These calculated values have been blurred a little, so none is exact

{"formula": "monoclinic ZrO2", "case": "F_O substitution paired with Sc on the Zr site", "xc": "approximate HSE06", "(+1/0) level measured from the valence band maximum [eV]": 0.51}
{"formula": "monoclinic HfO2", "case": "Al on Hf's site next to Ti on Hf's site", "xc": "approximate HSE06", "position of the -1/-2 level above the VBM [eV]": 4.2}
{"formula": "4H-SiC", "case": "Sc on the Si sublattice as a nearest neighbour of the C_i defect", "xc": "approximate HSE06", "energy of the +1/0 transition above the valence band top [eV]": 0.99}
{"formula": "α-Al2O3", "sg": "R-3c", "case": "complex of Ca replacing an Al atom and a V_Al vacancy", "xc": "approximate HSE06", "remark": "Ca_Al–v_Al(+2) can rearrange into a lower defect; the host may rearrange around Ca_Al–v_Al(+2); Ca_Al–v_Al(+1) can rearrange into a lower defect; a lower state of Ca_Al–v_Al(+1) may be missing; Ca_Al–v_Al can rearrange into a lower defect", "transition level above valence band (+2/+1) [eV]": 0.42}